According to ML-r²SCAN+rVV10 with HSE06 band edges, Sn(100)/ZrO2(−111) (baddeleyite type) has a Schottky barrier Φn of 1.33 eV.
At the ML-r²SCAN+rVV10 level, C14H18O6 (space group P-1) shows a rigidity modulus of 6.7 GPa.
At the ML-DFT-r2SCAN level, NaU3O8 (space group P-62m) shows a rigidity modulus of 65 GPa.
At the ML-DFT-r2SCAN level, non-crystalline In0.53Zn0.38Zr0.09O1.355 (remark: a learned potential made the glass) shows an ε(0) of 16.1.